formula & symmetry & method & estimated VBM–CBM gap [eV] \\
\hline
C15H14BrMnN2Mg3S & P-1 & ML-HSE06 & 3.63 \\
CaCu2O3 & I41/amd & ML-HSE06 & 3.22 \\